Learned estimates of DFT results for real and hypothetical materials.

ML-r²SCAN gives YbMg2Cu3 [P6/mmm] a mass density of 6.44 g/cc.
ML-r²SCAN predicts that ScNbO4 [P-421m] has a mass density of 4.76 g/cc.